Properties predicted by machine learning for possibly hypothetical materials (not first-principles results).

Task: estimate the ML-r2SCAN+rVV10 result for the (31-2) surface plane of SrSnGe2S6 (C2/c).
Answer: E_vac − E_VBM 5.57 eV

Q: What does ML-r²SCAN give for the (010) surface plane of C15H12N2O4S (P-1)?
A: The E_vac − E_VBM is 5.50 eV.

Task: estimate the ML-r²SCAN result for the (3-2-12) surface plane of NpPH4I3F3 (R-3).
Answer: E_vac − E_VBM 5.80 eV

Task: estimate the ML-r²SCAN result for the (0001) surface plane of MgBe2P2 (P-3m1).
Answer: E_vac − E_VBM 4.76 eV

Q: What does ML-r2SCAN+rVV10 give for the (010) surface plane of Cu2S3 (Fdd2)?
A: The E_vac − E_VBM is 4.97 eV.

Task: estimate the ML-r2SCAN+rVV10 result for the (100) surface plane of PbAl2S4 (Pnma).
Answer: E_vac − E_VBM 5.79 eV

Q: What does ML-r2SCAN+U give for the (201) surface of Sr2Ta2NbTlO10 (P-1)?
A: The E_vac − E_VBM is 6.11 eV.

Task: estimate the ML-r²SCAN result for the (01-12) surface plane of Rb2MnF6 (dirubidium hexafluoromanganate) (R-3m).
Answer: E_vac − E_VBM 7.84 eV

Task: estimate the ML-r²SCAN result for the (001) surface plane of MgS2 (P-42_1m).
Answer: E_vac − E_VBM 6.20 eV

Q: What does ML-r²SCAN give for the (10-14) surface plane of Ba3SnO (R-3m)?
A: The E_vac − E_VBM is 1.88 eV.

Q: What does ML-r²SCAN give for the (010) surface of CsGa2C3N15O6 (Pmc21)?
A: The E_vac − E_VBM is 6.28 eV.

Q: What does ML-r²SCAN give for the (10-14) surface plane of SrZrN2 (R-3m)?
A: The E_vac − E_VBM is 2.93 eV.

Q: What does ML-r2SCAN+U+rVV10 give for the (0001) surface of Cr3H3SiCuO6 (P-3)?
A: The E_vac − E_VBM is 4.79 eV.

Q: What does ML-r2SCAN+U give for the (11-3) surface of Mn6Cu9Si5O20 (Pc)?
A: The E_vac − E_VBM is 4.79 eV.

Q: What does ML-r2SCAN+rVV10 give for the (010) surface plane of Li2ZnSiTe4 (Pmn2_1)?
A: The E_vac − E_VBM is 5.10 eV.

Task: estimate the ML-r2SCAN+rVV10 result for the (20-1) surface plane of Li3SrP2 (C2/m).
Answer: E_vac − E_VBM 2.63 eV

Task: estimate the ML-r2SCAN+rVV10 result for the (111) surface plane of ZrSbF7 (Cmme).
Answer: E_vac − E_VBM 8.18 eV

Task: estimate the ML-r2SCAN+rVV10 result for the (11-20) surface plane of Cr2Si6Ge2S13 (R-3).
Answer: E_vac − E_VBM 5.42 eV

Task: estimate the ML-r²SCAN result for the (221) surface plane of cubic antiperovskite Ba3AsN.
Answer: E_vac − E_VBM 1.91 eV

Task: estimate the ML-r²SCAN result for the (210) surface plane of ordered Mg0.2Zn0.8S (I-4).
Answer: E_vac − E_VBM 6.41 eV

Task: estimate the ML-r²SCAN result for the (010) surface plane of K2Er2B2UO10 (P2_1/c) (remark: 4f levels left out).
Answer: E_vac − E_VBM 5.30 eV

Q: What does ML-r2SCAN+rVV10 give for the (100) surface plane of NaRhSe2 (Fd-3m)?
A: The E_vac − E_VBM is 4.62 eV.

Q: What does ML-r²SCAN give for the (110) surface plane of Ra8Pt3Sb4O24 (Cmmm)?
A: The E_vac − E_VBM is 3.74 eV.

Q: What does ML-r2SCAN+rVV10 give for the (100) surface plane of Zn7BeSe8 (F-43m)?
A: The E_vac − E_VBM is 5.73 eV.